{"formula": "amorphous Sb9Ge12S54Se25", "xc": "an ML model of a learned potential", "density [g/cm3]": 3.2}
{"formula": "amorphous Sr0.47Al0.24Si0.16Y0.13O1.345", "xc": "an ML model of a learned potential", "density [g/cm3]": 3.9}
{"formula": "amorphous Ge13S61Se26", "xc": "an ML model of a learned potential", "density [g/cm3]": 2.7}
{"formula": "amorphous Ga30S22Se48", "xc": "an ML model of a learned potential", "density [g/cm3]": 4.0}